# Learned estimates of DFT results

Calculations on alpha-Eu2GeS4 with ML-DFT (r2SCAN) yield a C12 of 24 GPa.